These calculated values have been blurred a little, so none is exact.

With approximate r2SCAN, the interface segregation energy E_seg with respect to bulk Si for H_i at the Si0.5Ge0.5/Si(001) heterointerface (1.69×10¹⁴ per cm²) (remark: the alloy is an ordered stand-in) is 0.05 eV.
The approximate r2SCAN prediction for the ΔE_seg (GaAs bulk → interface) of beryllium sitting on aluminum or gallium sites where the Al0.25Ga0.75As layer meets the underlying GaAs(001) (1.56×10¹⁴ per cm²) is 0.04 eV.
The approximate r2SCAN value of the ΔE_seg (Al0.5Ga0.5As bulk → interface) for silicon sitting on aluminum or gallium sites where the Al0.5Ga0.5As layer meets the underlying GaAs(001) (1.56×10¹⁴ per cm²) is about 0.00 eV.
With the approximate r2SCAN functional, the ΔE_seg (InP bulk → interface) for nitrogen sitting on arsenic or phosphorus sites where the In0.5Al0.5As layer meets the underlying InP(001) (0.72×10¹⁴ per cm²) works out to -0.3 eV.
For manganese sitting on gallium or indium sites where the In0.5Ga0.5P layer meets the underlying GaAs(001) (1.56×10¹⁴ per cm²), the ΔE_seg (In0.5Ga0.5P bulk → interface) at the approximate HSE06 level of theory is about -0.06 eV.
The approximate HSE06 functional places the ΔE_seg (GaAs bulk → interface) for Te in place of As or P at the interface of In0.5Ga0.5P on GaAs(001) (1.56×10¹⁴ per cm²) at 0.1 eV.
The approximate r2SCAN data give the ΔE_seg (Si0.5Ge0.5 bulk → interface) for Ga substituting for Ge or Si at the Si0.5Ge0.5/Si(111) heterointerface (0.65×10¹⁴ per cm²) (remark: the alloy is an ordered stand-in) as 0.07 eV.
With exchange and correlation described by approximate r2SCAN, the ΔE_seg (GaAs bulk → interface) for In in place of Al or Ga at the interface of Al0.25Ga0.75As on GaAs(001) (0.78×10¹⁴ per cm²) is -0.08 eV.
We consider the GaP/Si(001) heterojunction with Se replacing an interfacial Si atom (0.84×10¹⁴ per cm²), for which the approximate r2SCAN interface segregation energy E_seg with respect to bulk Si is about -0.17 eV.
Going by approximate r2SCAN, the ΔE_seg (In0.5Ga0.5P bulk → interface) for an interfacial Be impurity occupying the Al, Ga or In site in the In0.5Al0.5P-on-In0.5Ga0.5P(001) heterostructure (0.78×10¹⁴ per cm²) should be about 0.0 eV.
In approximate r2SCAN, the interface segregation energy E_seg with respect to bulk Si associated with the Si/Si0.75Ge0.25(001) heterojunction with H incorporated interstitially at the interface (1.66×10¹⁴ per cm²) (remark: the alloy is an ordered stand-in) is about -0.02 eV.
Using approximate r2SCAN, we find that the interface segregation energy E_seg with respect to bulk Si for Cu_i at the Si0.75Ge0.25/Si(001) heterointerface (1.69×10¹⁴ per cm²) (remark: the alloy is an ordered stand-in) is -0.03 eV.
What does approximate HSE06 give for the ΔE_seg (Al0.5Ga0.5As bulk → interface) of magnesium sitting on aluminum or gallium sites where the Al0.5Ga0.5As layer meets the underlying GaAs(001) (1.56×10¹⁴ per cm²)? 0.0 eV.
In the case of boron sitting on gallium or indium sites where the In0.25Ga0.75N layer meets the underlying GaN(0001) (0.71×10¹⁴ per cm²), the ΔE_seg (GaN bulk → interface) from approximate r2SCAN is -0.3 eV.
Here the ΔE_seg (GaAs bulk → interface) for O in place of As or P at the interface of In0.5Ga0.5P on GaAs(001) (1.56×10¹⁴ per cm²) is given by approximate HSE06 as about -0.50 eV.
For boron sitting on aluminum or gallium sites where the Al0.25Ga0.75N layer meets the underlying GaN(0001) (2.85×10¹⁴ per cm²), we find the approximate r2SCAN ΔE_seg (GaN bulk → interface) to be about -0.03 eV.
In this work, the interface segregation energy E_seg with respect to bulk Ge for Li_i at the GaAs/Ge(001) heterointerface (1.55×10¹⁴ per cm²) at the approximate r2SCAN level is -0.12 eV.
The approximate r2SCAN functional places the ΔE_seg (Si0.5Ge0.5 bulk → interface) for Si0.5Ge0.5 on Ge(001) with a substitutional S impurity (Ge or Si site) at the interface (1.55×10¹⁴ per cm²) (remark: the alloy is an ordered stand-in) at 0.02 eV.
